Estimates, from a fitted model

For each compound: ML-estimated bulk modulus [gigapascals]; ML-estimated highest phonon frequency ω_max [cm⁻¹]
C0.99HSi0.01 is 6.7, 3373
Nb0.7Fe1.3P is 208, 454
europium(II) molybdate (EuMoO4) is 89, 807
Si2Pt is 171, 398
V5Cs3O14 is 37.8, 1010
Rb4S3 is 18.1, 320
AlYbSb is 53, 281
Zr0.92Y0.08O1.926 [Fm-3m, #225] is 196, 723